Estimates for ideal, clean interfaces

Compound	Method	Work of interfacial separation [J/m²]
PtCoO2(0001) on PtSe2(0001)	surrogate r2SCAN+rVV10	2.91
Cu(100) on PdSi(011)	surrogate r2SCAN+rVV10	2.75